These notes report only estimates from a machine-learned model of what the named methods would give, not calculations or measurements. Some random noise has been added.

For the Ag_i defect at the ZrGa2/Ge(001) interface (remark: an idealized interface), we find the ML-r2SCAN segregation energy (negative when the best interface site is more stable than a site inside the semiconductor) to be -1.73 eV.
Density functional theory with ML-HSE06 puts the neutral complex binding energy for the 1NN complex of one Al atom in place of a host Ge atom with the Na_i defect in Ge at 0.8 eV.
According to ML-r2SCAN, the interfacial dopant segregation energy for a single S interstitial placed at the CaSi (CrB type)-on-SiGe(001) interface (remark: an idealized interface) equals about -4.5 eV.
Density functional theory with ML-HSE06 puts the total binding energy (neutral cluster relative to all its separate neutral parts, positive if bound) for a vacancy with two Be and two Sb on neighbouring lattice sites in Si at 6.8 eV.
In ML-r2SCAN+rVV10, the relaxed interfacial work of separation associated with the Ca(001)/ScB2(10-11) (aluminium diboride structure) junction incorporating 11.1 H atoms per square nanometre (remark: this method has passed no lab check, and failed one on pairs that react) is 1.4 J/m2.
Question: For one Ru atom in an interstitial position paired with an extra Nb atom between lattice sites at nearest-neighbour distance in CaF2, what is the complex binding energy (sum of the two neutral formation energies minus that of the neutral pair) in ML-HSE06? Answer: 1.2 eV.
Applied to substitutional Fe on the Si site immediately neighbouring the N interstitial in SiGe (F-43m) (remark: all defects neutral), ML-HSE06 gives the pairwise binding energy as 2.2 eV.
For a system consisting of the Pb(111)/MgO(110) (rock salt structure) junction incorporating F impurities at 1.3e15 cm⁻² (remark: not checked against measurements), the ML-r2SCAN impurity-modified work of separation is 2.47 J/m2.
For a system consisting of the nearest-neighbour pair of Ba occupying one Ge site and Nb on a host lattice site in Ge (Fd-3m), the ML-HSE06 association energy (energy released on pairing, with all species neutral) is 2.93 eV.
For Pd(001)/O-ended delafossite-type PtCoO2(0001) with H impurities at 2.4e14 cm⁻² between film and substrate (remark: not checked against measurements), the ML-r2SCAN work of separation (relaxed, with the impurity staying on whichever surface gives the lower energy) is 1.14 J/m2.
This section concerns an interstitial Li atom and an extra Na atom between lattice sites in adjacent positions in the HfO2 (P21/c) lattice, whose neutral-pair binding energy in ML-HSE06 is 1.00 eV.
We report the ML-r2SCAN bulk-to-interface transfer energy (dopant energy at the best interface site minus that in the semiconductor) for O at an interstitial site at the interface that Ge(001) forms with Cr (remark: an idealized interface) as -1.4 eV.
For a system consisting of a defect pair in silicon with Ge occupying one Si site next to an extra Mn atom between lattice sites, the ML-HSE06 pair stabilization energy (energy saved by combining two neutral defects into a neutral complex) is 0.4 eV.
Modelling the CuZn(110)/GaN(10-10) (wurtzite structure) stack with 3.0 Cl atoms per square nanometre between the layers (remark: this method failed its lab check) with ML-r2SCAN+rVV10, one finds that the work of adhesion (energy per area to part the interface into relaxed surfaces, leaving the impurity where the energy is lower) is about 1.06 J/m2.
Using ML-r2SCAN, we find that the interface segregation energy for the Ir2Si (Co2Si type)/Ge(110) heterointerface hosting one B atom in an interstitial position (remark: an idealized interface) is -3.6 eV.
